Task: estimate the ML-DFT (r2SCAN) result for CrRhPdPt (P4mm).
Answer: ΔE_f -0.18 eV/atom